# Predictions of a model fitted to DFT for real and hypothetical materials

We ran ML-DFT (r2SCAN) on zinc beryllium sulfide (Zn3BeS4) [No. 160] and found that its mh* is 0.86 m0.

We ran ML-DFT (r2SCAN) on Pb2In5Zr15N6O9 [No. 119] and found that its electrical resistivity at 300 K is 40.9 μΩ-cm.

When amorphous Si51Ta20Zr17Mg12 oxide is calculated with ML-DFT (r2SCAN) (remark: a learned potential made the glass), the static dielectric constant is 8.8.

We ran ML-DFT (r2SCAN) on the interface between crystalline MoAl and hafnium silicate (remark: a learned potential made the glass) and found that its work of separation W_sep without relaxation is 1.41 J/m2.